Surrogate-model predictions for possibly hypothetical materials:

ML-HSE06 gives Ti12O23(O2) (Cm) an enthalpy of formation of -3.1 eV/atom.